Machine-learning estimates, not calculations

## 3C-silicon carbide, interstitial Ti diffusion, charge state +1
ML-predicted HSE results
migration barrier: 2.66 eV